We used a machine-learned model to estimate what the named method would give for every value below; these are not calculations or measurements. Some random noise has been added.

We report the estimated hybrid DFT (HSE06) binding energy of the complex for neutral pair from neutral constituents (positive if bound) for an In vacancy defect next to a Re atom occupying an In lattice site in bixbyite diindium trioxide (No. 206) as 3.35 eV.
This section concerns S on Si's site next to Ti on Si's site in diamond cubic Si (Fd-3m), whose pair binding energy (energy cost of separating the pair) for neutral pair from neutral constituents in estimated hybrid DFT (HSE06) is 2.3 eV.
Checked the estimated DFT (r2SCAN) separation energy per unit area (after relaxation, impurity kept on the side that minimizes the energy) for an interface holding B at 9.4 atoms per nm² between Pb (001) and Mo2C (101) (ζ-Fe2N structure) (remark: not checked against measurements) and got 0.87 J/m².
Estimated hybrid DFT (HSE06) | MoSe2 monolayer with an extra Fe atom on the monolayer sitting right next to a single Zn adatom | neutral binding energy (referenced to the two isolated neutral defects, positive if pairing is favoured) | 1.45 eV
The estimated hybrid DFT (HSE06) data give the overall cluster binding energy (all species neutral, positive when more stable than the fully separated parts) for the vacancy-centred Be2BV cluster in germanium as 1.6 eV.
Estimated DFT (r2SCAN) puts the film-substrate work of separation (including relaxation, with the impurity remaining on the surface where it is more stable) for Bi (0001) in contact with Al-terminated Nb2AlC (0001) (211 MAX structure) across an interface containing a sheet density of 2.4e14 C atoms per cm² (remark: not checked against measurements) at 0.35 J/m².
The short answer is that the estimated hybrid DFT (HSE06) E_bind (energy released on pairing) for neutral pair from neutral constituents for Zr on Si's site next to interstitial Li in zinc-blende SiGe (F-43m, an ordered alloy) is 0.62 eV.
